Surrogate-model predictions for known or invented materials (not first-principles results)

formula, symmetry, case, method, remark, result
amorphous W28Sn7Te54Se11, -, -, ML-r2SCAN+rVV10, a learned potential made the glass, modulus of elasticity in tension 33.3 GPa
La6Hf4CuNi9Ag3, "Cm, no. 8", -, ML-r2SCAN+D4, -, estimated E_gap 0.00 eV
Li2SnS2, "P-3m1, no. 164", -, ML-r2SCAN, -, bulk modulus B 48.7 GPa
Li7H6K3N3O4PbS3, "P21/m, no. 11", -, ML-r2SCAN+rVV10, -, hole effective mass mh* 5.8 m_0
BaHf0.5Ge0.5O3/KNbO3 interface on KTaO3(001), -, -, an ML model of a dielectric-dependent hybrid + SOC, this method failed a lab check, conduction band offset of KNbO3 with respect to BaHf0.5Ge0.5O3 -3.32 eV
BaCuAl2, "R-3m, no. 166", (01-12) surface plane, ML-r2SCAN, -, work function 2.82 eV
Cd2GeSiP4, "I-4, no. 82", -, ML-r2SCAN, -, direction-averaged phonon thermal conductivity of the isotopically pure crystal at 300 K from the Boltzmann transport equation with r2SCAN 13.3 W/mK
ZrN(110)–Al3Sc(111) interface, -, -, ML-r2SCAN+rVV10, this method failed a lab check, separation work 2.80 J/m²